ML estimates for possibly hypothetical materials:

Mo$_{2}$Ni$_{7}$O$_{18}$PtSb [R$\bar{3}$m, no. 166] was studied in ML-r²SCAN+U, where its predicted direct band gap equals 0.59 eV.
Cs$_{2}$F$_{6}$Li [P$\bar{3}$m1, no. 164] was studied in ML-r²SCAN, where its predicted direct band gap equals 1.06 eV.